# Machine-learning estimates for possibly hypothetical materials

formula & space group & method & spin-orbit-induced spin splitting in the conduction band [meV] \\
\hline
BaNb$_{2}$S$_{6}$ & C2/m & ML-r²SCAN + spin-orbit coupling & 0.0 \\
ErSbTe3 & P21/m & ML-r²SCAN + spin-orbit coupling & 0.0 \\